Hf$_{35}$Mg$_2$Mn$_5$B$_{14}$ (#164) by ML-r²SCAN, from the Fermi surface → average Drude plasma frequency 1.63 eV
CaPt$_2$Au$_3$ (#191) by ML-r²SCAN → ω$_p$ 5.17 eV
Sr$_3$Ga$_8$Ge$_3$ (#71) by ML-r²SCAN → ω$_p$ 4.31 eV
YbSiPd (#194) by ML-r²SCAN → ω$_p$ 4.05 eV
YAl$_2$Cu$_2$ (#148) by ML-r²SCAN → Drude plasma frequency calculated with r2SCAN 4.57 eV
CaMgPtGa (#129) by ML-r²SCAN → ω$_p$ 5.11 eV
Ba4Mg3Ti6Mn9Al3 (P-4m2) by ML-r²SCAN → ω$_p$ 1.72 eV
BaCaMg$_3$Ga (#11) by ML-r²SCAN → ω$_p$ 2.62 eV